Estimates for ideal, clean interfaces

Within surrogate r2SCAN+rVV10, Fddd TiGe2(111) on P21/m ZrTe3(001) is found to have a work of separation of 0.62 J/m².
Rb2CaH4(001) on top of Rb2O(100) was studied in surrogate r2SCAN+rVV10, where its work of separation equals 0.26 J/m².
P-3m1 PtS2(0001) on Fm-3m MgS(100) was studied in surrogate r2SCAN+rVV10, where its work of separation equals 0.32 J/m².
Within surrogate r2SCAN+rVV10, ZrB2(11-20) on top of TaAs(001) is found to have a work of separation of 4.99 J/m².
PdHg(101) on top of Dy2O2Te(102) was studied in surrogate r2SCAN+rVV10 (remark: this method failed a lab check: work of separation), where its work of separation equals 0.75 J/m².
Within surrogate r2SCAN+rVV10, body-centered cubic W(110) on top of NdZn(100) is found to have a work of separation of 3.61 J/m².
Within surrogate r2SCAN+rVV10, Ti5Te4(100) on top of ScAs(100) is found to have a work of separation of 0.53 J/m².
Within surrogate r2SCAN+rVV10, Ti2AlC(0001) on top of V2O5(001) (remark: this method failed a lab check: work of separation) is found to have a work of separation of 4.85 J/m².
Within surrogate r2SCAN+rVV10, P4/mmm MnPt(001) on Fd-3m C(100) (remark: this method failed a lab check: work of separation) is found to have a work of separation of 5.15 J/m².
Within surrogate r2SCAN+rVV10, Fe3C(010) on top of Ti2InN(0001) is found to have a work of separation of 4.66 J/m².
TeO3(01-12) on top of ZnO2H2(001) was studied in surrogate r2SCAN+rVV10, where its work of separation equals 2.65 J/m².
Within surrogate r2SCAN+rVV10, BiOCl(001) on top of Sr2NI(10-11) is found to have a work of separation of 0.33 J/m².
Fm-3m BaS(100) on Fm-3m NaF(100) was studied in surrogate r2SCAN+rVV10, where its work of separation equals 0.39 J/m².
Within surrogate r2SCAN+rVV10, P63/mmc Mg(0001) on P63/mmc Ti2GaN(10-11) is found to have a work of separation of 1.84 J/m².
Within surrogate r2SCAN+rVV10, a CuZn(110) coating on NbO(110) (remark: this method has passed no lab check, and failed one on pairs that react) is found to have a work of separation of 2.44 J/m².
Pm-3m YZn(111) on P63/mmc TaS2(0001) was studied in surrogate r2SCAN+rVV10, where its work of separation equals 2.39 J/m².